ML-DFT (r2SCAN) gives a (001)-oriented surface of Fe<sub>3</sub>Pt [#47] a work function of 4.56 eV. ML-r²SCAN+rVV10 gives a (112)-oriented surface of Na<sub>7</sub>Ce<sub>7</sub>Cu<sub>7</sub>Bi<sub>7</sub>As [#62] a work function of 3.19 eV. ML-DFT (r2SCAN) gives the (30-1) surface of HfZr5C5 [Cm] a work function of 3.47 eV. ML-DFT (r2SCAN) predicts that a (100)-oriented surface of K<sub>4</sub>Cu<sub>3</sub>O<sub>6</sub> [#12] has a work function of 2.84 eV. ML-DFT (r2SCAN) gives a (1-10)-oriented surface of Sc<sub>10</sub>V<sub>3</sub>BiTe<sub>17</sub> [#1] a work function of 4.38 eV. ML-DFT (r2SCAN) gives a (100)-oriented surface of Ni<sub>21</sub>Sb<sub>2</sub>P<sub>6</sub> [#225] a work function of 4.80 eV. ML-DFT (PBEsol) predicts that a (110)-oriented surface of RuZr<sub>2</sub>Si [#123] has a work function of 4.00 eV. ML-DFT (r2SCAN) predicts that the (001) surface of ThPdBe [Cm] has a work function of 3.09 eV. ML-DFT-LDA gives a (211)-oriented surface of dihafnium silicide (Hf<sub>2</sub>Si) [#140] a work function of 4.38 eV. ML-DFT (PBEsol) predicts that a (10-10)-oriented surface of VRe<sub>3</sub>N<sub>2</sub> [#194] has a work function of 5.09 eV. ML-DFT (r2SCAN) predicts that the (001) surface of OsPtGa2 [P4/mmm] has a work function of 4.31 eV. ML-DFT (r2SCAN) predicts that the (21-1) surface of Ti9Ga3Ni10Bi7 [P-1] has a work function of 4.14 eV.